Calculated results with some random noise added

formula & space group & system & functional & remark & result \\
\hline
monoclinic Ga$_2$O$_3$ & - & O-site C next to Ga-site Si & approximate HSE & - & binding energy E$_b$ for (C$_\text{O}$-Si$_\text{Ga}$)$^{0}$ from C$_\text{O}^{1-}$ + Si$_\text{Ga}^{1+}$ (positive = bound) 0.5 eV \\
monoclinic InGaZnO$_4$ & P2/m, monoclinic & F interstitial, ordered alloy & approximate HSE & F_i can rearrange into a lower defect & (1−/0) CTL above the VBM 0.55 eV \\
bixbyite In$_2$O$_3$ & Ia$\bar{3}$, cubic & In-site Mg next to In-site Mg & approximate HSE & - & binding energy E$_b$ for (Mg$_\text{In}$-Mg$_\text{In}$)$^{2-}$ from Mg$_\text{In}^{1-}$ + Mg$_\text{In}^{1-}$ (positive = bound) -0.15 eV \\
sapphire (Al$_2$O$_3$) & - & Al-site Zr next to Al-site Zr & approximate HSE & - & binding energy E$_b$ for (Zr$_\text{Al}$-Zr$_\text{Al}$)$^{2-}$ from Zr$_\text{Al}^{1-}$ + Zr$_\text{Al}^{1-}$ (positive = bound) 1.68 eV \\
4H-SiC & P6$_3$mc, hexagonal & silicon divacancy & approximate HSE & v_Si–v_Si(-1) can rearrange into a lower defect; v_Si–v_Si(-2) can rearrange into a lower defect; the host may rearrange around v_Si–v_Si(-1) & (2−/1−) CTL above the VBM 2.56 eV \\
hexagonal La2O3 & P-3m1 & Y on La's site next to Zr on La's site & approximate HSE & - & (1−/1+) CTL above the VBM 4.16 eV \\
CaF2 & Fm-3m & Y on Ca's site next to interstitial H & approximate HSE & - & binding energy E$_b$ for neutral defects (positive = bound) 4.46 eV \\
MgO & - & Mg-site Al next to Mg-site Al & approximate HSE & at or just beyond a band edge in HSE06 & (0/2+) CTL above the VBM 6.87 eV \\
HfSiO4 & I41/amd & F on O's site next to a vacancy of Si & approximate HSE & F_O–v_Si can rearrange into a lower defect; v_Si(-4) may not be converged; v_Si can rearrange into a lower defect & binding energy E$_b$ for (F$_\text{O}$-V$_\text{Si}$)$^{3-}$ from F$_\text{O}^{1+}$ + V$_\text{Si}^{4-}$ (positive = bound) 2.76 eV \\
fluorite-type NiSi$_2$ & Fm$\bar{3}$m, cubic & B diffusing interstitially & approximate r²SCAN & - & migration barrier at least along [1 0 0] 0.14 eV \\
2H-MoS2 & P63/mmc & Ta on Mo's site next to interstitial H & approximate HSE & - & binding energy E$_b$ for (Ta$_\text{Mo}$-H$_\text{i}$)$^{0}$ from Ta$_\text{Mo}^{1-}$ + H$_\text{i}^{1+}$ (positive = bound) 0.69 eV \\
wurtzite GaN & P63mc & Fe on Ga's site next to S on N's site & approximate HSE & - & binding energy E$_b$ for Fermi level at the conduction band minimum (positive = bound) 0.97 eV \\
monoclinic HfO$_2$ & - & Hf-site Ba next to Hf-site Sn & approximate HSE & - & binding energy E$_b$ for (Ba$_\text{Hf}$-Sn$_\text{Hf}$)$^{2-}$ from Ba$_\text{Hf}^{2-}$ + Sn$_\text{Hf}^{0}$ (positive = bound) 0.22 eV \\
β-Si3N4 & P63/m & Ge on Si's site next to a vacancy of N & approximate HSE & - & (3−/2−) CTL above the VBM 5.09 eV \\
HfZrO4 & Pc & Si on Hf's site next to W on Hf's site, an ordered alloy & approximate HSE & some electrons of Si_Hf–W_Hf(-6) may be the host's own; Si_Hf–W_Hf(-6) may not be converged; the host may rearrange around Si_Hf–W_Hf(-6); some electrons of Si_Hf(-2) may be the host's own; some electrons of W_Hf(-4) may be the host's own & binding energy E$_b$ for (Si$_\text{Hf}$-W$_\text{Hf}$)$^{6-}$ from Si$_\text{Hf}^{2-}$ + W$_\text{Hf}^{4-}$ (positive = bound) -0.46 eV \\
Si & - & Sn substitutional next to a Li interstitial & approximate HSE & - & binding energy E$_b$ for (Sn$_\text{Si}$-Li$_\text{i}$)$^{1+}$ from Sn$_\text{Si}^{0}$ + Li$_\text{i}^{1+}$ (positive = bound) 0.18 eV \\
monoclinic ZrO$_2$ & P2$_1$/c, monoclinic & Zr-site Hf next to a H interstitial & approximate HSE & - & binding energy E$_b$ for Fermi level at the host's own trapped hole's level (positive = bound) 0.27 eV \\
2H-WSe$_2$ & - & Se-site Cl next to Se-site P & approximate HSE & - & binding energy E$_b$ for neutral defects (positive = bound) 1.69 eV \\
AlN & - & Al-site Sc next to a H interstitial & approximate HSE & - & binding energy E$_b$ for (Sc$_\text{Al}$-H$_\text{i}$)$^{1+}$ from Sc$_\text{Al}^{0}$ + H$_\text{i}^{1+}$ (positive = bound) 0.31 eV \\
AlAs & F-43m & Ca migration by the vacancy mechanism, zinc-blende, on Al's site, paired with a vacancy of Al, charge -4 & approximate HSE & The guest and the vacancy have formal charges of one sign, so they may repel, and be kept together only by the definition; In r2SCAN a form with the empty site further from the guest, or the host further rearranged, lies up to 0.1 eV below the lowest compact form; The r2SCAN search in 216 sites also met a path whose top is at only about 1.5 eV & three-dimensional migration energy 1.71 eV \\
CuAu-I ordered InGaAs2 & P-4m2 & S on As's site next to a vacancy of Ga, an ordered alloy & approximate HSE & S_As–v_Ga(0) may not be converged; v_Ga can rearrange into a lower defect & binding energy E$_b$ for (S$_\text{As}$-V$_\text{Ga}$)$^{0}$ from S$_\text{As}^{1+}$ + V$_\text{Ga}^{1-}$ (positive = bound) 0.73 eV \\
zinc-blende GaAs & F-43m & Ga on As's site next to a vacancy of As & approximate HSE & Ga_As–v_As can rearrange into a lower defect; v_As can rearrange into a lower defect & binding energy E$_b$ for neutral defects (positive = bound) 1.12 eV \\
c-BN & - & N-site C next to N-site O & approximate HSE & - & binding energy E$_b$ for Fermi level at the conduction band minimum (positive = bound) 0.32 eV \\
alpha-quartz SiO$_2$ & - & Si-site Ga next to a Na interstitial & approximate HSE & - & (0/1+) CTL above the VBM 0.69 eV \\
ZnO & - & Zn-site Ag next to Zn-site Mg & approximate HSE & - & binding energy E$_b$ for Fermi level in the middle of the gap (positive = bound) 0.16 eV \\
Ge & - & S substitutional next to an O interstitial & approximate HSE & at or just beyond a band edge in HSE06 & (1−/0) CTL above the VBM 0.67 eV \\